Cd₆NiZn₅ in #71; ML-r²SCAN; solar-weighted absorptance of an optically thick sample: 21.6 %
Tl₃Nb₂Se₄ in #166; ML-r²SCAN+rVV10; solar-weighted absorptance of an optically thick sample: 53.4 %
YMg₄Pt₂ in #136; ML-r²SCAN; solar-weighted absorptance of an optically thick sample: 32.1 %
Ba₄Ag₃Zn in #25; ML-r²SCAN; solar-weighted absorptance of an optically thick sample: 39.7 %
Hf₃Pd₂Au₂ in #12; ML-r²SCAN; solar-weighted absorptance of an optically thick sample: 46.9 %
Ca₃ScP₄Rh₄ in #69; ML-r²SCAN; solar-weighted absorptance of an optically thick sample: 49.0 %
Sc₄Fe₄Ag₂₁Rh₃ in #223; ML-r²SCAN; solar-weighted absorptance of an optically thick sample: 34.0 %
Ba₈MnGa₄Ir₇ in #166; ML-r²SCAN+rVV10; solar-weighted absorptance of an optically thick sample: 52.0 %
NiPtGe2 in Pmn21; ML-r²SCAN; solar-weighted absorptance of an optically thick sample: 44.2 %
Hf₂Zn₈P in #71; ML-r²SCAN; solar-weighted absorptance of an optically thick sample: 39.4 %
Mg3Ag2Ge2 in Cmmm; ML-r²SCAN; solar-weighted absorptance of an optically thick sample: 29.9 %
EuSrAuGe₃ in #31; ML-r²SCAN; solar-weighted absorptance of an optically thick sample: 54.4 %
SeGa₃ in #25; ML-r²SCAN; solar-weighted absorptance of an optically thick sample: 34.3 %
Hf₆Ge₂Mo₂Pd₂Rh₉ in #139; ML-r²SCAN; solar-weighted absorptance of an optically thick sample: 45.8 %
Sc₂NiSn in #123; ML-r²SCAN; solar-weighted absorptance of an optically thick sample: 46.5 %
Ca₂TiPt₃ in #147; ML-r²SCAN; solar-weighted absorptance of an optically thick sample: 44.5 %